Every entry in this file is a machine-learned estimate of what the listed functional would return, not a calculated or measured result. Some random noise has been added.

For reference, the ML-r2SCAN dopant segregation energy for one Ni atom in an interstitial position at the Cu/Si(001) interface (remark: an idealized interface) is -1.16 eV.
For reference, the ML-HSE06 neutral-state binding energy for an empty O lattice site adjacent to a single Fe interstitial in hafnon, HfSiO4 is 3.3 eV.
Modelling In occupying one Si site next to the Cr interstitial in SiGe, ordered as zinc blende (the real alloy is random) with ML-HSE06, one finds that the pairing energy (isolated neutral defects minus neutral pair, positive if bound) is 1.07 eV.
The entry for the Nb2AlC/Ge(110) interface with a single Ga atom replacing Ge (remark: an idealized interface) records the ML-r2SCAN best-site segregation energy (interface minus semiconductor interior) as -0.34 eV.
In the case of LaScO3(100) (orthorhombic perovskite structure) covered first with 1/4 ML of Zr and then with NiAl(110) (remark: not checked against measurements), the interfacial work of separation from ML-r2SCAN is 1.0 J/m2.
Our ML-HSE06 estimate of the defect-defect binding energy for the Li_Ce substitutional defect in the first coordination shell of the B interstitial in fluorite CeO2 (remark: all defects neutral) is about 5.20 eV.
The pair dissociation energy (energy needed to split the neutral pair into isolated neutral defects) that ML-HSE06 assigns to one Au atom in place of a host Sn atom with W at an interstitial site as its nearest neighbour in rutile SnO2 is 4.1 eV.
ML-HSE06 association energy (energy released on pairing, with all species neutral) for LaAlO3 (R-3c) with vanadium on the La sublattice sitting right next to interstitial S: about 7.0 eV.
The predicted pair binding strength (energy by which the neutral pair lies below its separate neutral constituents) for the first-neighbour pair formed by an extra S atom between lattice sites and the Ag_Si substitutional defect in hafnon, HfSiO4, using ML-HSE06, is about 5.2 eV.
The value we adopt for the ML-r2SCAN interface segregation energy (referenced to the dopant inside the semiconductor, negative if the best interface site attracts it) of a single N atom replacing Ge at the boundary between Ge(110) and a film of LaGe (remark: an idealized interface) is about -3.66 eV.
Our ML-HSE06 estimate of the sequential binding energy (energy with which the preformed neutral cluster holds one further neutral interstitial) for the defect in Si (Fd-3m) made by adding the Al interstitial to a vacancy with three Se on neighbouring lattice sites is about 2.2 eV.
Method: ML-r2SCAN+rVV10; property: work of separation after relaxation; structure: TiN(001)/lithium niobate-type LiTaO3(11-20) with 3.7e14 N atoms per square centimetre between film and substrate (remark: this method failed a lab check: a work of adhesion's change between two substrates); value: about 2.52 J/m2.
For the N-on-Si substitution located at the SiGe(110)/Sb boundary (remark: an idealized interface), we find the ML-r2SCAN segregation energy (minimum dopant energy over interface sites minus its energy within the semiconductor) to be about -1.4 eV.
Question: For a dopant-vacancy complex of composition Ga3TeV in silicon, what is the total complex binding energy (summed formation energies of the neutral constituents minus that of the neutral cluster) in ML-HSE06? Answer: about 6.8 eV.
ML-r2SCAN predicts the segregation energy (minimum dopant energy over interface sites minus its energy within the semiconductor) for a substitutional S atom at the interface of Si(111) with an overlayer of IrGe (MnP type) (remark: an idealized interface) to be -1.1 eV.
